Estimated by a model fitted to DFT

4H-SiC, Cl-on-Si substitution with P substituting for C as its nearest neighbour by ML-HSE06 (remark: shallow levels aren't counted) → +1/0 thermodynamic level (from VBM) 1.95 eV